Predictions of a model fitted to DFT for real and hypothetical materials.

Calculations on Au3CrTm (space group Pm-3m) with ML-r²SCAN yield a free-carrier plasma frequency of 4.35 eV.

Calculations on the (100) surface of Fe2Ni5Pd2 (space group Amm2) with ML-r²SCAN yield a work function Φ of 4.73 eV.

With ML-r²SCAN, averaged at 300 K, over all directions, we obtain for O20RuSb12 (space group I23) an average effective mass of holes of 6.4 m0.

Calculations on the (20-21) surface of YNi2Zn3 (space group P6/mmm) with ML-r²SCAN yield a work function Φ of 3.85 eV.

With ML-r²SCAN+rVV10, we obtain for Ca2HfO4 (space group P-1) (at 300 K) a lattice contribution to thermal conductivity in the isotopically pure limit of 5.8 W/mK.

With ML-r²SCAN, we obtain for Hf3Ta on amorphous Al2O3 with 4.5 O/nm² between them (remark: a learned potential made the glass) a work per unit area to separate the interface without relaxation of 2.95 J/m2.

Calculations on CrO12V4 (space group C2/c) with ML-r²SCAN yield an average electron effective mass of 6.0 m0.

Calculations on amorphous Ge23As14S63 with ML-r²SCAN+D3 (remark: a learned potential made the glass) yield a formation energy of -0.21 eV/atom.

Calculations on CrHf2LuP2Sb (space group C2/m) with ML-r²SCAN yield an estimated bandgap energy of 0.00 eV.

Calculations on F5PbRb2Si (space group I4/mmm) with ML-r²SCAN+U yield an estimated bandgap energy of 2.09 eV.

With ML-r²SCAN, we obtain for AgIn (10-10) (space group R-3) a work function Φ of 4.15 eV.

Calculations on Ca2CoGa2Pb (114) (space group Cm) with ML-r²SCAN+rVV10 yield a work function Φ of 3.55 eV.

With ML-HSE06, we obtain for FIr4Li5 (space group P63/mmc) an estimated bandgap energy of 0.00 eV.

With ML-r²SCAN+rVV10, we obtain for P63/mmc Zr2InN(0001) on Fm-3m ZrO2(110) (remark: this method failed a lab check) a work per unit area to separate the interface into two free surfaces of 2.25 J/m2.

Calculations on amorphous Ge92Zn8 oxide with ML-r²SCAN with HSE06's shift (remark: a learned potential made the glass; this method failed a lab check) yield an estimated E_g (Tauc) of 4.57 eV.

With ML-r²SCAN+rVV10, we obtain for a film of Zr3Al3C5(0001) (P63/mmc) on TeO3(12-32) (R-3c) (remark: this method failed a lab check) a work per unit area to separate the interface into two free surfaces of 5.76 J/m2.